Sn3Rh2La3 (space group #166) | ML-r2SCAN meta-GGA | mean interband ε2 from 800 to 2500 nm 29.8
In3Ni10As5Pd2 (space group #25) | ML-r2SCAN meta-GGA | mean interband ε2 from 800 to 2500 nm 42.2
SnBa2Y3 (space group #71) | ML-r2SCAN meta-GGA | mean interband ε2 from 800 to 2500 nm 24.0
La2Au4Zn3Ge (space group P-4m2) | ML-r2SCAN meta-GGA | mean interband ε2 from 800 to 2500 nm 47.2
Mn2AuLa (space group #38) | ML-r2SCAN meta-GGA | mean interband ε2 from 800 to 2500 nm 36.8
Zr5Ni (space group P4/mmm) | ML-r2SCAN meta-GGA | mean interband ε2 from 800 to 2500 nm 51.9
Fe4HgCuS8 (space group #216) | ML-r2SCAN meta-GGA | mean interband ε2 from 800 to 2500 nm 12.8
ZrHfSc2N4 (space group #10) | ML-r2SCAN meta-GGA | mean interband ε2 from 800 to 2500 nm 2.7
Sr20Al15Zn2Cu3 (space group R-3) | ML-r2SCAN meta-GGA | mean interband ε2 from 800 to 2500 nm 32.5
La5Sb2NbN (space group #123) | ML-r2SCAN+rVV10 | mean interband ε2 from 800 to 2500 nm 26.0
VZn2PdPt (space group P3) | ML-r2SCAN meta-GGA | mean interband ε2 from 800 to 2500 nm 42.1
V2CoIr9 (space group P4/mmm) | ML-r2SCAN meta-GGA | mean interband ε2 from 800 to 2500 nm 78.0
Bi2RhPt8 (space group #12) | ML-r2SCAN meta-GGA | mean interband ε2 from 800 to 2500 nm 68.5
SrCa4Zn5 (space group P4/mmm) | ML-r2SCAN meta-GGA | mean interband ε2 from 800 to 2500 nm 15.4
AlCoSi (space group #65) | ML-r2SCAN meta-GGA | mean interband ε2 from 800 to 2500 nm 18.3
RhVP (space group Pnma) | ML-r2SCAN meta-GGA | mean interband ε2 from 800 to 2500 nm 27.5